Task: estimate the ML-r2SCAN result for monoclinic Cs2UO2Se2 (C2/m).
Answer: average electron effective mass 11.9 m₀

Q: What does ML-HSE06 + spin-orbit coupling give for the Al0.3125In0.6875P/MgSe0.125S0.875 heterojunction, (001) orientation, at the in-plane lattice constant of InP (remark: this method failed a lab check)?
A: The conduction band discontinuity ΔE_c (positive if higher in MgS0.875Se0.125) is 0.46 eV.

Q: What does ML-r2SCAN+rVV10 give for tetragonal CuB5Te8 (P-42m)?
A: The B_0 is 62 GPa.

Task: estimate the ML-r2SCAN result for the a-SiO2/a-HfO2 heterostructure with a ternary oxide interlayer of 50 cation% Lu and 50 cation% Y at a cation sheet density of 3.6×10¹⁴ cm⁻² (remark: a learned potential made the glass; this method failed a lab check; the HfO2 is largely crystalline).
Answer: threshold-voltage change (ΔV_TH) -0.312 V